A fitted model's guesses for real and hypothetical materials

With ML-r2SCAN+rVV10, we obtain for InSbTe glass (atomic ratio In:Sb:Te = 18:16:66) (remark: a learned potential made the glass) a density of 5.81 g/cm³. Calculations on Al–Ti–Si–O–N glass (17.8 at.% Al, 11 at.% Ti, 9.1 at.% Si, 52.1 at.% O and 9.9 at.% N) with ML-r2SCAN+rVV10 (remark: a learned potential made the glass) yield a density of 3.24 g/cm³. With ML-r2SCAN+rVV10, we obtain for Zr–Hf–O–N glass (24.6 at.% Zr, 12.7 at.% Hf, 38.9 at.% O and 23.8 at.% N) (remark: a learned potential made the glass) a density of 7.08 g/cm³. Calculations on amorphous Y64B23Hf13 with ML-r²SCAN (remark: a learned potential made the glass) yield a density of 5.45 g/cm³. Calculations on NiTaSiB glass (atomic ratio Ni:Ta:Si:B = 44:11:10:35) with ML-r²SCAN (remark: a learned potential made the glass) yield a density of 8.77 g/cm³. Calculations on Ge–Ga–O glass (21.4 at.% Ge, 14.3 at.% Ga and 64.3 at.% O) with ML-r2SCAN+rVV10 (remark: a learned potential made the glass) yield a density of 4.33 g/cm³. With ML-r2SCAN+rVV10, we obtain for ZrGeSiSb glass (atomic ratio Zr:Ge:Si:Sb = 25:24:18:33) (remark: a learned potential made the glass) a density of 5.99 g/cm³. Calculations on amorphous Al63Ge22Si15 oxide with ML-r2SCAN+rVV10 (remark: a learned potential made the glass) yield a density of 3.39 g/cm³. With ML-r2SCAN+rVV10, we obtain for amorphous Mo58B24La18 oxynitride with 41% N (remark: a learned potential made the glass) a density of 5.32 g/cm³. Calculations on Mg–P–O glass (18.2 at.% Mg, 18.2 at.% P and 63.6 at.% O) with ML-r2SCAN+rVV10 (remark: a learned potential made the glass) yield a density of 2.83 g/cm³. With ML-r2SCAN+rVV10, we obtain for Si–W–O–N glass (29.9 at.% Si, 6.6 at.% W, 31.8 at.% O and 31.8 at.% N) (remark: a learned potential made the glass) a density of 3.97 g/cm³. Calculations on amorphous S13Se75Zr12 with ML-r2SCAN+rVV10 (remark: a learned potential made the glass) yield a density of 4.15 g/cm³. With ML-r2SCAN+rVV10, we obtain for AgSbTe glass (atomic ratio Ag:Sb:Te = 8:6:86) (remark: a learned potential made the glass) a density of 6.12 g/cm³. With ML-r²SCAN, we obtain for amorphous Fe56B30Si14 (remark: a learned potential made the glass) a density of 6.55 g/cm³. Calculations on amorphous Sn74In20Al6 oxide with ML-r2SCAN+rVV10 (remark: a learned potential made the glass) yield a density of 6.51 g/cm³. With ML-r2SCAN+rVV10, we obtain for amorphous Ga33S30Sn27Zn10 oxide (remark: a learned potential made the glass) a density of 4.64 g/cm³. With ML-r2SCAN+rVV10, we obtain for Hf–Zr–Ti–Ta–O glass (13.4 at.% Hf, 7.8 at.% Zr, 7.2 at.% Ti, 4.2 at.% Ta and 67.4 at.% O) (remark: a learned potential made the glass) a density of 7.20 g/cm³. With ML-r2SCAN+rVV10, we obtain for Sn–Zn–Al–O glass (17.1 at.% Sn, 15.9 at.% Zn, 6.8 at.% Al and 60.2 at.% O) (remark: a learned potential made the glass) a density of 5.80 g/cm³. With ML-r2SCAN+rVV10, we obtain for W–Y–Ga–Ta–O glass (11.1 at.% W, 7.4 at.% Y, 6.5 at.% Ga, 5.9 at.% Ta and 69 at.% O) (remark: a learned potential made the glass) a density of 6.04 g/cm³. With ML-r2SCAN+rVV10, we obtain for Pb–Zr–O–N glass (26.4 at.% Pb, 16.9 at.% Zr, 49.9 at.% O and 6.8 at.% N) (remark: a learned potential made the glass) a density of 7.04 g/cm³. Calculations on Sn–Ga–Ge–O glass (26.6 at.% Sn, 4.4 at.% Ga, 3.1 at.% Ge and 65.9 at.% O) with ML-r2SCAN+rVV10 (remark: a learned potential made the glass) yield a density of 6.28 g/cm³. Calculations on La–Sn–In–O glass (19.3 at.% La, 11 at.% Sn, 7.6 at.% In and 62.2 at.% O) with ML-r2SCAN+rVV10 (remark: a learned potential made the glass) yield a density of 6.41 g/cm³. Calculations on Si–Ge–Ca–O–N glass (19.9 at.% Si, 11.2 at.% Ge, 10.3 at.% Ca, 31.1 at.% O and 27.6 at.% N) with ML-r2SCAN+rVV10 (remark: a learned potential made the glass) yield a density of 3.38 g/cm³. With ML-r2SCAN+rVV10, we obtain for GeTeSe glass (atomic ratio Ge:Te:Se = 24:52:24) (remark: a learned potential made the glass) a density of 5.04 g/cm³. Calculations on Ta–P–Si–O glass (17.3 at.% Ta, 9.5 at.% P, 2 at.% Si and 71.1 at.% O) with ML-r2SCAN+rVV10 (remark: a learned potential made the glass) yield a density of 5.43 g/cm³. With ML-r2SCAN+rVV10, we obtain for Si–B–La–O–N glass (19.5 at.% Si, 16 at.% B, 3.5 at.% La, 46.3 at.% O and 14.6 at.% N) (remark: a learned potential made the glass) a density of 2.73 g/cm³. With ML-r²SCAN, we obtain for amorphous Co23B44Ni33 (remark: a learned potential made the glass) a density of 7.49 g/cm³. With ML-r2SCAN+rVV10, we obtain for K–Zn–Ti–O glass (22.1 at.% K, 17.6 at.% Zn, 10.6 at.% Ti and 49.7 at.% O) (remark: a learned potential made the glass) a density of 3.78 g/cm³. Calculations on non-crystalline CuTaB (atomic ratio Cu:Ta:B = 69:16:15) with ML-r²SCAN (remark: a learned potential made the glass) yield a density of 10.37 g/cm³. With ML-r²SCAN, we obtain for non-crystalline FeTiSc (atomic ratio Fe:Ti:Sc = 83:10:7) (remark: a learned potential made the glass) a density of 6.86 g/cm³. With ML-r²SCAN, we obtain for non-crystalline TaNbCuP (atomic ratio Ta:Nb:Cu:P = 24:24:17:35) (remark: a learned potential made the glass) a density of 9.38 g/cm³. Calculations on Si–B–Zn–O glass (29.4 at.% Si, 3.1 at.% B, 2.1 at.% Zn and 65.5 at.% O) with ML-r2SCAN+rVV10 (remark: a learned potential made the glass) yield a density of 2.28 g/cm³.